Estimates from a network trained on simulations for possibly hypothetical materials (not first-principles results):

With ML-r2SCAN+rVV10, we obtain for SnO₂-Nb₂O₅-Ga₂O₃ glass (molar ratio 81:14.9:4.2) (remark: a learned potential made the glass) a density of 5.96 g/cm³.
Calculations on monoclinic CaFe₅O₉ (space group P2₁/c, monoclinic) (calculated at 300 K) with ML-r2SCAN+U yield an isotopically pure lattice thermal conductivity of 4.4 W/(m K).
With ML-r²SCAN, we obtain for amorphous Co92B5Y3 (remark: a learned potential made the glass) a formation energy of 0.08 eV/atom.
With ML-DD-RSH-CAM, we obtain for a Ge atom occupying a Sb lattice site (GeSb) in orthorhombic Ba₅Sb₄ (space group Cmce, orthorhombic) (remark: further charges may be stable) a transition level above valence band (0/-1) of 0.18 eV.
With ML-r²SCAN, we obtain for Rh3SnBi (space group Pnma) an energy of formation of -0.24 eV per atom.
With ML-r2SCAN+rVV10, we obtain for the (01-1) facet of triclinic Cs₂MgS₃ (space group P-1, triclinic) a surface energy of 0.25 J/m².
Calculations on hexagonal Sc₅Al (space group P-6m2, hexagonal) with ML-r²SCAN yield a resistivity at 300 K of 70 μΩ cm.
With ML-r2SCAN+rVV10 with HSE06 band edges, we obtain for TiN(001)/SnO₂(101) (rutile structure) an electron barrier of -0.41 eV.
With ML-r2SCAN+rVV10, we obtain for Se in dilute solid solution in rhombohedral Bi (space group R-3m, rhombohedral) a heat of solution from its element of -0.08 eV.
With ML-r2SCAN+rVV10, we obtain for orthorhombic Rb₂CoSbS₄ (space group Fddd, orthorhombic) a hole mass of 7.0 m_e.
Calculations on the Y(0001)/1L-PtS₂ contact with ML-r2SCAN+rVV10 with HSE06 band edges (remark: this method failed a lab check) yield an electron barrier of 1.57 eV.
With ML-r2SCAN+rVV10 with HSE06 band edges, we obtain for the tetragonal CaO₂(001)/pyrochlore Ca₂Ta₂O₇(110) heterojunction a valence offset (film less substrate) of -0.75 eV.